# Estimates from a network trained on simulations for real and hypothetical materials (not calculations)

| Formula | Space group | Case | Functional | Remark | Result |
|---|---|---|---|---|---|
| Y2O3 | Fd-3m | (111) surface | ML-r²SCAN+rVV10 | - | surface energy 1.27 J/m² |
| triclinic Sn$_3$Mg$_8$S$_2$O$_{13}$ | P-1, triclinic | substitutional fluorine on the oxygen site (F$_\text{O}$), in the growth that favours it most | ML-r²SCAN with HSE06 band edges | further charges may be stable | formation energy with Fermi level in mid gap 0.75 eV |
| Pmc21 AlGaN2(010) [wurtzite (10-10)] on Pm-3m SrTiO3(100) | - | - | ML-r²SCAN+rVV10 with HSE06 band edges | - | valence offset (film less substrate) 0.68 eV |
| amorphous Pt59Si21La13Ti7 oxide | - | - | ML-r²SCAN | a learned potential made the glass | predicted gap with tail states 2.73 eV |
| tetragonal mercuric bromide | P4$_2$/nmc, tetragonal | carriers: both | ML-HSE06 with spin-orbit coupling where it matters | - | electron effective mass 0.252 electron masses |
| tetragonal CuZr$_2$MgY | P-4, tetragonal | - | ML-r²SCAN | - | predicted band gap 0.00 eV |
| double perovskite YNMO | - | at 300 K | ML-r²SCAN+U | - | isotopically pure lattice thermal conductivity 7.5 W/(m K) |
| orthorhombic Al$_2$La$_5$Ge$_2$ | Cmce, orthorhombic | - | ML-r²SCAN | - | plasma frequency 1.72 eV |
| tetragonal Ta$_3$LuCa$_9$O$_{18}$ | I-42d, tetragonal | - | ML-HSE | - | electronic permittivity 3.51 |
| trigonal lanthanum sulfide(0001) surface | P-3m1, trigonal | - | ML-RPBE | - | adsorption energy of OH by RPBE 1.30 eV |
| BaZnF$_4$(010) (Cmc2$_1$)/CaMnO$_3$(010) (Pnma) | - | - | ML-r²SCAN+rVV10 | this method failed a lab check | work of separation 1.22 J/m² |
| tetragonal silver indium sulfide(321) surface | I4/mcm, tetragonal | - | ML-r²SCAN | - | ionization energy 5.75 eV |
| orthorhombic AlPt$_3$Ni$_2$ | Cmmm, orthorhombic | - | ML-r²SCAN | - | bulk modulus 224 GPa |
| monoclinic ThK$_3$F$_7$ | Cm, monoclinic | - | ML-r²SCAN | - | hole mass 17.3 m_e |
| triclinic IrTiS$_5$ | P-1, triclinic | - | ML-r²SCAN+U | - | formation energy -0.76 eV per atom |
| Si(100) (Fd-3m)/BN(110) (F-43m) heterojunction | - | - | ML-r²SCAN+rVV10 with HSE06 band edges | - | valence offset (film less substrate) 2.58 eV |